Surrogate-model predictions

| crystal | functional | remark | work of separation [J/m²] |
|---|---|---|---|
| RuAl(110) in contact with Sc-ended ScB2(11−21) | estimated r2SCAN+rVV10 | this method has passed no lab check, and failed one on pairs that react | 2.79 |
| Nb(110) on ZrSi(111) (FeB structure) | estimated r2SCAN+rVV10 | this method has passed no lab check, and failed one on pairs that react | 3.81 |
| TiW(110) [bcc (110)]/cubic C(111) interface | estimated r2SCAN+rVV10 | this method failed a lab check: work of separation | 6.67 |
| Pm-3m LaSn3(110) on Fm-3m Cu(110) | estimated r2SCAN+rVV10 | - | 2.17 |
| R-3m Sr2NBr(10-14) on Fm-3m K2Te(110) | estimated r2SCAN+rVV10 | - | 0.38 |
| ZnSe2(100)/LaP(100) interface | estimated r2SCAN+rVV10 | - | 1.58 |
| Pm-3m ZrRu(100) on P4/mmm FePd(101) | estimated r2SCAN+rVV10 | - | 3.86 |
| VB2(10-12)/cubic TaN(100) interface | estimated r2SCAN+rVV10 | - | 4.6 |